Estimates for ideal, clean interfaces

{"compound": "Fm-3m NbN(100) on Imma Zn2SnO4(001) [spinel (100)]", "method": "estimated r²SCAN+rVV10", "remark": "this method failed a lab check: work of separation", "interface separation energy [J/m^2]": 2.47}
{"compound": "TiAl(001)/WS₂(0001)", "method": "estimated r²SCAN+rVV10", "remark": "this method failed a lab check: work of separation", "interface separation energy [J/m^2]": 2.09}
{"compound": "KPrO₂(101̄4)/RbSmO₂(101̄4)", "method": "estimated r²SCAN+rVV10", "interface separation energy [J/m^2]": 1.31}
{"compound": "VN(100)/Cu₃NbSe₄(100)", "method": "estimated r²SCAN+rVV10", "remark": "this method failed a lab check: work of separation", "interface separation energy [J/m^2]": 1.02}
{"compound": "P213 OsSi(100) on C2/m Zn2V2O7(110)", "method": "estimated r²SCAN+rVV10", "interface separation energy [J/m^2]": 1.6}
{"compound": "Nb₄AlC₃(0001)/InSb(110)", "method": "estimated r²SCAN+rVV10", "remark": "this method failed a lab check: work of separation", "interface separation energy [J/m^2]": 2.33}
{"compound": "P42/nmc Nb4O5(100) on Fm-3m HgF2(110)", "method": "estimated r²SCAN+rVV10", "remark": "this method failed a lab check: work of separation", "interface separation energy [J/m^2]": 4.6}
{"compound": "MgCu₂(110)/RbLuS₂(101̄4)", "method": "estimated r²SCAN+rVV10", "remark": "this method failed a lab check: work of separation", "interface separation energy [J/m^2]": 1.04}
{"compound": "Pm-3m YZn(111) on I4/mcm Mo5Ge3(110)", "method": "estimated r²SCAN+rVV10", "interface separation energy [J/m^2]": 2.94}
{"compound": "Ca(001) on a Li₂O(110) substrate", "method": "estimated r²SCAN+rVV10", "remark": "this method failed a lab check: a work of adhesion's change between two substrates", "work of interfacial separation per unit area [J/m^2]": 0.76}
{"compound": "SrMg(110)/Sm₂O₂Te(103)", "method": "estimated r²SCAN+rVV10", "remark": "this method failed a lab check: work of separation", "interface separation energy [J/m^2]": 1.08}
{"compound": "IrO₂(100)/Pd₃Te₂(010)", "method": "estimated r²SCAN+rVV10", "interface separation energy [J/m^2]": 1.47}
{"compound": "Ca₂GeO₄(100)/InSe(0001) [P6̄m2]", "method": "estimated r²SCAN+rVV10", "interface separation energy [J/m^2]": 0.33}
{"compound": "V(110) on a VSi₂(0001) substrate", "method": "estimated r²SCAN+rVV10", "remark": "this method has passed no lab check, and failed one on pairs that react", "work of interfacial separation per unit area [J/m^2]": 5.09}
{"compound": "FeSi(110)/CdSnAs₂(110)", "method": "estimated r²SCAN+rVV10", "interface separation energy [J/m^2]": 2.05}
{"compound": "Fm-3m Xe(110) on Pnnm InS(010)", "method": "estimated r²SCAN+rVV10", "interface separation energy [J/m^2]": 0.16}
{"compound": "Ti(101̄0)/NbB(010)", "method": "estimated r²SCAN+rVV10", "interface separation energy [J/m^2]": 4.76}
{"compound": "FeNi₃(110)/Mo₅Ge₃(110)", "method": "estimated r²SCAN+rVV10", "interface separation energy [J/m^2]": 4.71}
{"compound": "CuZn(110) on a Ta₂C(011̄1) substrate", "method": "estimated r²SCAN+rVV10", "remark": "this method has passed no lab check, and failed one on pairs that react", "work of interfacial separation per unit area [J/m^2]": 3.05}
{"compound": "RbAlF₄(100)/Ba₄Ta₂O₉(0001)", "method": "estimated r²SCAN+rVV10", "interface separation energy [J/m^2]": 0.62}
{"compound": "Pm-3m Ba3SnO(110) on Pnnm RuAs2(010)", "method": "estimated r²SCAN+rVV10", "remark": "this method failed a lab check: work of separation", "interface separation energy [J/m^2]": 1.14}
{"compound": "CdTe(111)B/La₂GeI₂(0001)", "method": "estimated r²SCAN+rVV10", "interface separation energy [J/m^2]": 0.24}
{"compound": "Nb₃Sn(110)/Fe₂B(001)", "method": "estimated r²SCAN+rVV10", "interface separation energy [J/m^2]": 4.61}
{"compound": "Pm-3m TiTc(110) on P41212 SiO2(100)", "method": "estimated r²SCAN+rVV10", "remark": "this method failed a lab check: work of separation", "interface separation energy [J/m^2]": 2.6}